Machine-learning estimates for materials that may not exist:

crystal & symmetry & theory & remark & result \\
\hline
Hf$_{0.6}$Pr$_{0.4}$O$_{1.7}$/GaN & - & ML-r2SCAN with hybrid band edges & a learned potential made the glass; this method failed a lab check; 4f levels left out & conduction band offset (Hf$_{0.6}$Pr$_{0.4}$O$_{1.7}$ relative to GaN) 1.74 eV \\
In$_{4}$Rh$_{4}$Ca$_{3}$ & I$\bar{4}$3m, cubic & ML-r2SCAN & - & ħω_p 2.49 eV \\
Ir$_{3}$Fe$_{2}$O$_{10}$ & P2$_{1}$/m, monoclinic & ML-r2SCAN+U & - & E$_{f}$ -1.13 eV/atom \\
amorphous Si93Zr7 oxynitride with 59% N & - & ML-r2SCAN+rVV10 & a learned potential made the glass & volumetric mass density 3.03 g/cc \\